Properties predicted by machine learning:

Calculations on the interface between Al<sub>3</sub>Sc (111) and rock salt-type NbN (110) with ML-r²SCAN+rVV10 (remark: this method failed a lab check) yield a work of separation of 2.99 J/m².
With ML-DFT (r2SCAN), we obtain for BaCo2Zn2 (space group I-42d) a shear modulus of 21.6 GPa.
Calculations on the lanthanum aluminum arsenide LaAl<sub>13</sub>As<sub>14</sub> (space group R3) with ML-r²SCAN+rVV10 yield a shear modulus of 37.9 GPa.
Calculations on the SrAl<sub>4</sub>O<sub>7</sub> (110)/Ge (111) interface with ML-r²SCAN+rVV10 with HSE06 band edges yield a valence offset (film less substrate) of -3.88 eV.
Calculations on a C substitutional on Sb in ordered In<sub>0.5</sub>Ga<sub>0.5</sub>Sb (space group P-4m2) with an ML model of the study of a defect (r²SCAN+rVV10, against HSE06's band edges) (remark: further charges may be stable) yield a defect's formation energy in mid-gap, under the growth that favours it of 2.53 eV.
Calculations on AgYSi<sub>2</sub>O<sub>6</sub> (space group P2<sub>1</sub>/c) with ML-DFT (r2SCAN) yield a mean electron effective mass of 0.54 m_e.
With ML-r²SCAN with HSE06's shift, we obtain for hafnium silicon oxynitride glass (Si/(Hf+Si) = 0.09, N/(N+O) = 0.45) (remark: a learned potential made the glass; this method failed a lab check) a predicted Tauc gap of 3.42 eV.
With ML-r²SCAN with hybrid band edges, we obtain for Ge covered by P<sub>0.7</sub>Al<sub>0.3</sub>O<sub>2.2</sub> (remark: a learned potential made the glass; this method failed a lab check) an electron barrier of 4.63 eV.
Calculations on Ca<sub>3</sub>La<sub>3</sub>GaAg<sub>4</sub>Rh<sub>3</sub> (space group Immm) with ML-DFT (r2SCAN) yield a predicted band gap of 0.00 eV.
Calculations on the (021) surface of Fe5Pt2B8 (space group Pmmm) with ML-RPBE yield an adsorption energy of N by RPBE of -0.33 eV.
Calculations on the (110) facet of HfW<sub>2</sub>Cr intermetallic (space group F-43m) with ML-DFT (r2SCAN) yield a surface energy of 2.56 J/m2.
With ML-PBE0, we obtain for Bi<sub>4</sub>NbO<sub>7</sub>Cl<sub>3</sub> (space group Pc) (remark: without LO-TO splitting) a highest zone-center phonon frequency of 792 cm-1.